Y$_{5}$TaTiF$_{24}$ in Cc, (010)-oriented surface, from the bulk band edges by ML-HSE06 => VBM depth below vacuum 11.36 eV
Ba2CaSi6O6N6 in R-3, (01-15) surface, from the bulk band edges by ML-r2SCAN => VBM depth below vacuum 6.06 eV
La$_{3}$CuO$_{2}$Se$_{3}$ in C2, (40$\bar{1}$)-oriented surface, from the bulk band edges by ML-HSE06 => VBM depth below vacuum 4.77 eV
Ag2HgSnTe3S (001) in Cm, no. 8, from the bulk band edges by ML-r2SCAN+rVV10 => VBM depth below vacuum 4.99 eV
Cd$_{2}$TeS in Cm, (010)-oriented surface, from the bulk band edges by ML-r2SCAN => VBM depth below vacuum 5.63 eV
Bi3AlBa3 (001) in Cmce, from the bulk band edges by ML-r2SCAN+rVV10 => VBM depth below vacuum 3.23 eV
CaMnO3 in Pnma, (001) surface, from the bulk band edges by ML-HSE06 => VBM depth below vacuum 7.38 eV
Li$_{2}$Fe(PO$_{4}$)$_{2}$·4H$_{2}$O in P$\bar{1}$, (001)-oriented surface, from the bulk band edges by ML-HSE06 => VBM depth below vacuum 6.40 eV
KC$_{6}$O$_{3}$NH$_{2}$F$_{2}$ in P$\bar{1}$, (001)-oriented surface, from the bulk band edges by ML-r2SCAN+rVV10 => VBM depth below vacuum 5.68 eV
GaAlTe5 in Cm, (041) surface, from the bulk band edges by ML-r2SCAN+rVV10 => VBM depth below vacuum 5.10 eV
ErAsO$_{4}$ in I4$_{1}$/amd, (110)-oriented surface, from the bulk band edges by ML-r2SCAN (remark: 4f levels left out) => VBM depth below vacuum 8.55 eV
C$_{4}$H$_{5}$F$_{2}$NO$_{2}$ in P2$_{1}$/c, (010)-oriented surface, from the bulk band edges by ML-r2SCAN+rVV10 => VBM depth below vacuum 6.65 eV
Ca$_{4}$TeSe$_{3}$ in R3m, (10$\bar{1}$1)-oriented surface, from the bulk band edges by ML-r2SCAN => VBM depth below vacuum 5.17 eV
germanium disulfide (GeS$_{2}$) in P2$_{1}$/c, (10$\bar{1}$)-oriented surface, from the bulk band edges by ML-HSE06 => VBM depth below vacuum 7.24 eV
BiMn$_{2}$O$_{2}$(AsO$_{4}$) in Cmc2$_{1}$, (130)-oriented surface, from the bulk band edges by ML-r2SCAN => VBM depth below vacuum 5.28 eV
MgGeF6 in R-3, (10-11) surface, from the bulk band edges by ML-r2SCAN => VBM depth below vacuum 11.28 eV
SiVO$_{4}$F in P4/nmm, (101)-oriented surface, from the bulk band edges by ML-HSE06 => VBM depth below vacuum 9.80 eV
BaMg2As2 in P-3m1, (0001) surface, from the bulk band edges by ML-r2SCAN+rVV10 => VBM depth below vacuum 4.00 eV
Al$_{14}$Sb$_{11}$As$_{3}$ in P$\bar{4}$3m, (100)-oriented surface, from the bulk band edges by ML-r2SCAN+rVV10 => VBM depth below vacuum 5.26 eV
AgFeO2 in R-3m, (01-12) surface, from the bulk band edges by ML-HSE06 => VBM depth below vacuum 6.10 eV
BaBBiS$_{4}$ in Pnma, (001)-oriented surface, from the bulk band edges by ML-r2SCAN+rVV10 => VBM depth below vacuum 5.45 eV
strontium thiogallate (SrGa$_{2}$S$_{4}$) in Cccm, (023)-oriented surface, from the bulk band edges by ML-r2SCAN => VBM depth below vacuum 6.41 eV
LiGaCr$_{4}$S$_{8}$ in F$\bar{4}$3m, (110)-oriented surface, from the bulk band edges by ML-HSE06 => VBM depth below vacuum 6.52 eV
MgHfSe$_{3}$ in P6$_{3}$22, (11$\bar{2}$1)-oriented surface, from the bulk band edges by ML-r2SCAN => VBM depth below vacuum 5.92 eV
KAg$_{3}$O$_{2}$ in Ibam, (010)-oriented surface, from the bulk band edges by ML-HSE06 => VBM depth below vacuum 4.89 eV
NaBaAlS$_{3}$ in Pnma, (210)-oriented surface, from the bulk band edges by ML-r2SCAN => VBM depth below vacuum 5.34 eV
SrV$_{3}$O$_{9}$ in C222$_{1}$, (150)-oriented surface, from the bulk band edges by ML-r2SCAN+U => VBM depth below vacuum 7.98 eV
LiNdSn2O6 in Pmc21, (011) surface, from the bulk band edges by ML-HSE06 (remark: 4f levels left out) => VBM depth below vacuum 7.61 eV
RbSbSe$_{2}$ in C2/c, (110)-oriented surface, from the bulk band edges by ML-r2SCAN => VBM depth below vacuum 3.82 eV
BaRh$_{2}$(As$_{2}$O$_{7}$)$_{2}$ in P$\bar{1}$, (001)-oriented surface, from the bulk band edges by ML-r2SCAN => VBM depth below vacuum 6.22 eV
sodium orthotellurate (Na$_{6}$TeO$_{6}$) in R$\bar{3}$, (10$\bar{1}$1)-oriented surface, from the bulk band edges by ML-r2SCAN => VBM depth below vacuum 4.15 eV
zirconium titanate (ZrTiO$_{4}$) in Fm$\bar{3}$m, (111)-oriented surface, from the bulk band edges by ML-r2SCAN => VBM depth below vacuum 7.39 eV